Values estimated by a neural network (not calculations)

Sc<sub>6</sub>Si<sub>5</sub>Al in Cmmm / ML-DFT-r2SCAN / σ<sub>abs</sub>/V for a small spherical nanoparticle in water at λ = 400–700 nm: 14.5 μm²/μm³
MgGaSeS in I212121, Tb on Mg's site, in the growth that favours it most / ML-r2SCAN with HSE06 band edges (remark: further charges may be stable) / formation energy in the 0 charge state with the Fermi level at the valence band maximum: 2.12 eV
Ca<sub>3</sub>Pt<sub>2</sub>Al<sub>9</sub> in C2/c / ML-DFT-r2SCAN / elastic constant C<sub>13</sub>: 44 GPa
Ba3NiPtO6 in C2/c / ML-DFT-r2SCAN / phonon contribution to the Helmholtz free energy (T = 600 K): -96 meV atom⁻¹
Cu<sub>5</sub>Y in P-62m / ML-DFT-r2SCAN / ratio of bulk modulus to shear modulus: 3.16
LaSn<sub>3</sub>Mn<sub>4</sub>O<sub>12</sub> in Pm / ML-r2SCAN+U / Θ<sub>CW</sub>: -49 K
La3Pt2CuIn3 in P-62m / ML-DFT-r2SCAN / elastic constant C<sub>13</sub>: 73 GPa
TiPd<sub>4</sub>Pt in Cmmm / ML-DFT-r2SCAN / Debye velocity: 2.76 km s⁻¹
ZrNi4Sn8 in I4/mmm / ML-DFT-r2SCAN / CIELAB lightness L*: 80.0
CaMg<sub>6</sub>Co<sub>2</sub>Cu<sub>4</sub>Sn<sub>2</sub> in C2/m / ML-DFT-r2SCAN / bulk modulus of elasticity: 66 GPa
K<sub>5</sub>PdBr<sub>5</sub>Cl<sub>4</sub> in C2/m / ML-r2SCAN+rVV10 / V/N: 30.5 Å3/atom
IrIn<sub>2</sub>Al<sub>2</sub>Te in P4/nmm / ML-DFT-r2SCAN / total DOS at the Fermi energy: 0.287 per eV per atom
Fe<sub>5</sub>Te<sub>2</sub>I<sub>8</sub> in Cm / ML-r2SCAN+U+rVV10 / energy by which FM order is favored over the best competing order: -73 meV per magnetic atom
Al<sub>2</sub>Rh<sub>4</sub>Pt<sub>2</sub>B in I4/mmm / ML-DFT-r2SCAN / bulk modulus of elasticity: 241 GPa
Sc<sub>2</sub>RuIrGa<sub>4</sub> in Amm2 / ML-DFT-r2SCAN / imaginary dielectric function ε<sub>2</sub>(633 nm): 16.6
KCu<sub>6</sub>AlAs<sub>2</sub> in R-3m / ML-DFT-r2SCAN / cohesive energy (E<sub>coh</sub>): 3.52 eV/atom
La<sub>2</sub>ZrMoN in P4/mmm / ML-r2SCAN+rVV10 / density: 7.23 g/cm^3
Au<sub>7</sub>Zn<sub>2</sub>Zr in C2/c / ML-DFT-r2SCAN / total DOS at the Fermi energy: 0.317 per eV per atom
B2Mn3O8 in P4bm / ML-r2SCAN+U shifted to the HSE06 gap / α at 589 nm (direct transitions only): 0.9 per μm
Y<sub>3</sub>ScO<sub>6</sub> in Cmc2<sub>1</sub>, magnesium on the yttrium site / ML-DD-RSH-CAM (remark: further charges may be stable) / transition level ε(0/1-) measured down from the CBM: 4.60 eV
AgHg<sub>6</sub>Bi<sub>2</sub> in C2/m / ML-DFT-r2SCAN / minimum Drude plasma frequency over polarization directions: 4.22 eV
Ti3FeSi3 in C2/m / ML-DFT-r2SCAN / absolute DOS spin polarization at E<sub>F</sub>: 0.1 %
Ge5H6N3NaO7 in P21/m / ML-r2SCAN+rVV10 shifted to the HSE06 gap / long-wavelength Δn: 0.040
Y<sub>3</sub>Sc<sub>3</sub>Si<sub>8</sub>Pd<sub>4</sub> in C2/m / ML-DFT-r2SCAN / interband imaginary permittivity ε″ at 1 eV: 27.4